Machine-learning estimates, not calculations

Formula	Theory	Remark	Ideal work of separation [J m⁻²]
Cd(0001)/fluorite-structured CaF2(110)	estimated r²SCAN+rVV10	this method failed a lab check: a work of adhesion's change between two substrates	0.39
Cu3Au(111)/N-terminated ε-Fe2N-structured Ta2N(11−21)	estimated r²SCAN+rVV10	this method has passed no lab check, and failed one on pairs that react	2.05
film of cubic TiRu(100) on hexagonal Hf(10-10)	estimated r²SCAN+rVV10	-	5.33
Fm-3m Au(111) on Cmcm YGe(001)	estimated r²SCAN+rVV10	-	2.16
P63/mmc Be(0001) on P63/mmc Mg(10-11)	estimated r²SCAN+rVV10	-	1.97
film of orthorhombic Ti9Se2(010) on hexagonal Sr(10-11)	estimated r²SCAN+rVV10	-	1.44
Ru(0001) on Zr-ended SrZrO3(010) (orthorhombic perovskite structure)	estimated r²SCAN+rVV10	this method failed a lab check: a work of adhesion's change between two substrates	1.7
film of cubic Na(110) on monoclinic Pd5B2(100)	estimated r²SCAN+rVV10	-	1.81
film of tetragonal ZnSnP2(110) on orthorhombic InS(100)	estimated r²SCAN+rVV10	-	0.57
film of cubic TbZn(110) on cubic Au(111)	estimated r²SCAN+rVV10	-	2.8
film of hexagonal Tm(0001) on hexagonal YB2(10-11)	estimated r²SCAN+rVV10	-	2.72
film of cubic NbO(100) on cubic Rh2P(110)	estimated r²SCAN+rVV10	-	3.64
film of hexagonal La10Si8O3(10-10) on cubic ThP(100)	estimated r²SCAN+rVV10	-	1.43
film of trigonal NiTe2(0001) on rhombohedral RbLaS2(10-14)	estimated r²SCAN+rVV10	this method failed a lab check: work of separation	0.38
film of tetragonal PdHg(111) on orthorhombic CaBr2(010)	estimated r²SCAN+rVV10	this method failed a lab check: work of separation	0.53
film of hexagonal CdBr2(0001) [4H polytype] on cubic TlCl(110)	estimated r²SCAN+rVV10	-	0.25